Estimates for ideal, clean interfaces

Within estimated r2SCAN+rVV10, F-43m Li2AgSb(100) on Pnma barium chloride (100) is found to have a work of separation per unit area of 0.69 J/m2.
Within estimated r2SCAN+rVV10, Ibam Ba2ZnAs2(010) on I41/amd Mg2NF(001) is found to have a work of separation per unit area of 0.63 J/m2.
Within estimated r2SCAN+rVV10, Im-3m niobium(110) on P-4m2 Ga2AsP(001) [zincblende (100)] (remark: this method failed a lab check: work of separation) is found to have a work of separation per unit area of 3.02 J/m2.
R-3c zinc carbonate (10-14) on I-42d CuBS2(110) was studied in estimated r2SCAN+rVV10, where its work of separation per unit area equals 0.56 J/m2.
P63/mcm Hf5Al3N(0001) on Pnma barium hydride (001) was studied in estimated r2SCAN+rVV10 (remark: this method failed a lab check: work of separation), where its work of separation per unit area equals 1.81 J/m2.
Within estimated r2SCAN+rVV10, Pm-3m thorium monotelluride (111) on R-3 La4Ti3O12(01-12) (remark: this method failed a lab check: work of separation) is found to have a work of separation per unit area of 2.78 J/m2.
Within estimated r2SCAN+rVV10, Pm-3m SrHg(111) on Fd-3m germanium(110) (remark: this method failed a lab check: work of separation) is found to have a work of separation per unit area of 1.67 J/m2.
F-43m aluminum arsenide (100) on P-43m copper vanadium selenide (100) was studied in estimated r2SCAN+rVV10, where its work of separation per unit area equals 1.19 J/m2.